ML estimates

ML-r2SCAN run on Rb2AgAl3F12 (Pccm, #49) finished: Poisson's ratio (μ) = 0.27
ML-r2SCAN with HSE06 band edges run on MgSnAsP (I212121, #24), Se_As defect, defect formation energy minimized over growth conditions (remark: further charges may be stable) finished: defect formation energy at the valence band maximum (q = +1) = 0.1 eV